Output of a DFT surrogate for materials that may not exist (not first-principles results).

When SrBeGe2As3P (Pm) is calculated with ML-r2SCAN, the electronic dielectric permittivity ε_el (r2SCAN meta-GGA) is 12.
We ran ML-r2SCAN+rVV10 on MoS2 monolayer on a Zn (0001) electrode and found that its work of adhesion W_adh for rigid separation is 0.5 J m-2.